calcium aluminum germanide (Ca$_{2}$AlGe$_{2}$) [No. 12], (010) surface plane by ML-RPBE => adsorption energy of H by RPBE -0.32 eV
monolayer Bi2Se3 on Mg(0001) by ML-r²SCAN+rVV10 => unrelaxed work of separation 2.07 J/m²